According to ML-r2SCAN, the W(Re) alloy at 450 K has a free energy of segregation to grain boundaries of -0.61 eV.
At the ML-r2SCAN+rVV10 with HSE06 band edges level, Ni(111) (Fm-3m) on ZnWO4(010) (P2/c) (remark: this method failed a lab check) shows an electron barrier of 0.53 eV.
At the ML-r2SCAN+rVV10 with HSE06 band edges level, substitutional F on the Te site (F(Te)) in chalcopyrite InAgTe2 (in the growth regime where the defect forms most readily) (remark: further charges may be stable) shows a formation energy with Fermi level in mid gap of 1.61 eV.
At the ML model of the study of adsorption in HSE06 (starting from r2SCAN's structures) level, the (011) surface of Co7Nb3 (space group Amm2) shows an adsorption energy of H by HSE06 of -0.99 eV.
At the ML-r2SCAN+rVV10 level, Rh(001) on Ti-terminated Ti2SC(0001) (remark: this method failed a lab check) shows a work of separation of 5.93 J/m².
At the ML-r2SCAN+U level, triclinic NiCaSiO4 (space group P1) shows a formation energy of -2.72 eV/atom.
According to ML-r2SCAN, a neutral Pd monovacancy (V(Pd)) in orthorhombic Zn2Pd3Tb (space group Cmmm) (in the palladium-rich limit) has a formation energy of 1.75 eV.
According to ML-r2SCAN, the (110) surface of TaSi (space group Cmcm) has an adsorption energy of H by r2SCAN of -0.56 eV.
According to ML-r2SCAN+rVV10, Pd(001) on TiC(001) (remark: this method failed a lab check) has a work of separation of 3.29 J/m².
At the ML-HSE06 level, trigonal CdAu2Mg3 (space group P-3m1) shows a predicted band gap of 0.00 eV.
At the ML-r2SCAN level, tetragonal CaSeO4 (space group I4_1/amd) shows a hole mass of 4.5 m_e.
According to ML-r2SCAN, monoclinic Ga2Co4Zr3 (space group C2/m) has a bulk modulus of 135 GPa.
At the ML-r2SCAN+rVV10 level, rhombohedral Mg2GeBi (space group R3m) shows a formation energy of -0.14 eV/atom.
At the ML-r2SCAN level, hexagonal Hf3SbAs2 (space group P6_3/mmc) shows a bulk modulus of 124 GPa.
At the ML-r2SCAN level, amorphous silicon strontium tantalum oxynitride (Si0.63Sr0.29Ta0.08O1.065N0.457) (remark: a learned potential made the glass) shows a formation energy of -2.44 eV/atom.
At the ML-r2SCAN+rVV10, quasi-harmonic to first order level, cubic GaIr3O (space group Pm-3m) shows a mean linear thermal expansion at 300 K by r2SCAN of 8.1 10⁻⁶/K.